At the ML-DFT (r2SCAN) level, Rh4Pd9Bi3Sc4 (space group P4/mmm, tetragonal) shows a reflectance (650 nm) of 56.3 %.

At the ML-DFT (r2SCAN) level, IrRuNb14 (space group Cmmm, orthorhombic) shows a reflectance (450 nm) of 58.4 %.